Surrogate-model predictions

1. LaZn(110) (Pm-3m) deposited on CuAlS2(101) (I-42d): ML-r2SCAN+rVV10 (remark: this method failed a lab check: work of separation) ideal work of separation (W_sep) 1.63 J m-2
2. Xe(111) (Fm-3m) deposited on LiB3O5(100) (Pna21): ML-r2SCAN+rVV10 ideal work of separation (W_sep) 0.2 J m-2
3. Ni3Si(111) (Pm-3m) deposited on WS2(0001) (P63/mmc): ML-r2SCAN+rVV10 (remark: this method failed a lab check: work of separation) ideal work of separation (W_sep) 0.9 J m-2
4. SiC2N4(111) (Pn-3m) deposited on CdTe(111)B (F-43m): ML-r2SCAN+rVV10 ideal work of separation (W_sep) 0.87 J m-2
5. P63/mmc Ti2AlC(0001) on I4/mmm NbPd3(101): ML-r2SCAN+rVV10 ideal work of separation (W_sep) 4.37 J m-2
6. I4/m Zr5Te4(110) on P4/nmm LaCuOS(001): ML-r2SCAN+rVV10 (remark: this method failed a lab check: work of separation) ideal work of separation (W_sep) 1.26 J m-2
7. ZrNi3(10-10) (P63/mmc) deposited on CoSn2(100) (I4/mcm): ML-r2SCAN+rVV10 ideal work of separation (W_sep) 2.66 J m-2
8. Ti2GaN(0001) (P63/mmc) deposited on Ni3P(110) (I-4): ML-r2SCAN+rVV10 ideal work of separation (W_sep) 4.67 J m-2